Estimates, from a fitted model

Columns: ML-estimated electronic permittivity; ML-estimated energy of formation [eV/at.]; ML-estimated rigidity modulus [GPa]
Nd2O6PtRb2: 4.1 -2.41 41.3
ordered MgGeAs0.5P1.5: 8 -0.39 31.1
Zn0.4Ca0.6O: 3.7 -2.66 64
As2Ca3: 7.3 -1.28 24.8
Br2O5: 3.8 0.03 11.4
DyTmO3: 3.8 -3.91 77
Fe2S8W3: 14 -0.71 44.2
AlI7S: 5.6 -0.28 4.70
CoO4Y2: 4.0 -3.14 64
AgC2S6Y (C2/c, #15): 5.5 -0.61 15.4
I4Pb: 6.8 -0.32 5.6
O9V3Yb (Cc, #9): 4.0 -2.74 34.4
Ba3O7Ti2: 4.4 -3.36 49.9
BaCu3O12Ti4: 6.2 -2.61 95
CsFeMo3As2O15: 3.8 -1.83 24.3
HgSe7W3: 12 -0.46 25.0
Pna21 K2CuH4O4: 2.6 -1.31 15.1
FeI3: 6.0 -0.30 7.8
P42/nmc Hg3P2: 15 0.01 17.0
CoGd2MnS6: 9 -1.50 35.9
Pnma SiLiNbO5: 3.6 -2.93 60
Rb3B0.96Ga0.04As2: 4.5 -0.45 6.7
CuDy3NdSe13Sn3: 8 -1.25 23.1
CaCuO12V4: 4.3 -2.36 32.1